Approximate values from a learned model for known or invented materials.

We ran ML-r2SCAN+rVV10 on a (110)-oriented surface of Cs<sub>2</sub>PdSb<sub>2</sub> (Cmcm) (from the bulk band edges) and found that its E<sub>vac</sub> − E<sub>VBM</sub> is 2.4 eV.
When a (1-10)-oriented surface of C<sub>15</sub>H<sub>10</sub>F<sub>6</sub>S<sub>2</sub> (P-1) (from the bulk band edges) is calculated with ML-HSE06 hybrid DFT, the E<sub>vac</sub> − E<sub>VBM</sub> is 5.8 eV.
When the (110) surface of TiPO4 (Cmcm) (from the bulk band edges) is calculated with ML-HSE06 hybrid DFT, the E<sub>vac</sub> − E<sub>VBM</sub> is 6.9 eV.
We ran ML-HSE06 hybrid DFT on the (21-34) surface of Sc3MoO6 (R-3) (from the bulk band edges) and found that its E<sub>vac</sub> − E<sub>VBM</sub> is 4.6 eV.